Neural-network predictions for real and hypothetical materials:

formula	symmetry	functional	remark	result
Al0.25Ga0.75N/InN heterojunction, pseudomorphic on ZnO(10−10)	-	ML-HSE06+SOC	this method failed a lab check	ΔEv (first layer relative to the second layer) -0.79 eV
Hf–Si–Zr–O glass (24.3 at.% Hf, 5 at.% Si, 4 at.% Zr and 66.7 at.% O)	-	ML-r²SCAN+rVV10	a learned potential made the glass	formation energy relative to the pure elements -3.60 eV per atom
Hg0.4375Zn0.5625S0.625Se0.0625Te0.3125/Cd0.5625Mg0.4375S0.9375Te0.0625 heterojunction, pseudomorphic on InP(001)	-	ML-HSE06+SOC	this method failed a lab check	ΔEc (second layer relative to the first layer) 0.64 eV
LiIn2Al3S8	P21	ML-r²SCAN+rVV10	without LO-TO splitting	highest optical phonon frequency at Γ 505 cm⁻¹